Approximate values from a learned model (not simulated directly)

| Formula | Symmetry | Functional | αel [Å³ per formula unit] |
|---|---|---|---|
| Cu1 O2 Tl1 | C2/m | ML-HSE06 | 8 |
| F25 V4 Y3 | P4₂/mnm | ML-HSE06 | 29 |